Output of a DFT surrogate for real and hypothetical materials (not calculations).

ML-r2SCAN meta-GGA predicts that a MoZr electrode on a-HfSiO<sub>4</sub> (remark: a learned potential made the glass) has a unrelaxed work of separation of 2.39 J/m².

ML-r2SCAN+U predicts that MnO<sub>5</sub>Se (P6<sub>3</sub>/m) (remark: without LO-TO splitting) has a highest zone-center phonon of 951 cm⁻¹.

ML-r2SCAN meta-GGA gives Al<sub>10</sub>As<sub>6</sub>PS<sub>7</sub> (P4<sub>2</sub>mc) a shear modulus of 25.7 GPa.

ML-r2SCAN meta-GGA gives AgHoO<sub>3</sub> (Pbcm) (remark: without LO-TO splitting) a highest zone-center phonon of 670 cm⁻¹.

ML-r2SCAN+rVV10 gives amorphous LuGeAlO<sub>x</sub>N<sub>y</sub> (Lu:Ge:Al = 74:20:6, O:N = 60:40) (remark: a learned potential made the glass) a Young's modulus of 120 GPa.

ML-r2SCAN+rVV10 predicts that Fm-3m NaF(100) on P-3m1 La2O2S(0001) (remark: this method failed a lab check) has a work of separation of 0.47 J/m².

ML-r2SCAN+rVV10 gives Cs<sub>3</sub>InP<sub>2</sub> (Ibam) a hole mass of 1.34 m_e.

an ML model of a dielectric-dependent hybrid+SOC gives the Ca<sub>0.5</sub>Ba<sub>0.5</sub>HfO<sub>3</sub>/SrGeO<sub>3</sub> interface grown on LaInO<sub>3</sub>(001) (remark: this method failed a lab check) an electron barrier from the first layer into the second of -3.34 eV.